Machine-learning estimates, not calculations

According to ML-predicted hybrid DFT (HSE06), Be on Zr's site next to Mn on Hf's site in HfZrO4 [Pc] (an ordered alloy) (remark: shallow levels aren't counted) has a (−1/−2) charge transition level below the CBM of 3.83 eV. According to estimated hybrid DFT (HSE06), a substitutional Te impurity adjacent to a substitutional As impurity (Te_{Ge}–As_{Ge}) in Ge has a pairing energy for p-type limit, E_F = E_v (positive means attraction) of -0.86 eV.